ML estimates:

Compound, Space group, Functional, Eg (r2SCAN+SOC) [eV]
Ca3Al6S8O4, P-3, ML-r2SCAN with spin–orbit coupling, 3.80